a-Ge11As57Se32 (at.%) by ML-r²SCAN+D3 (remark: a learned potential made the glass) -> per-atom formation energy 0.02 eV per atom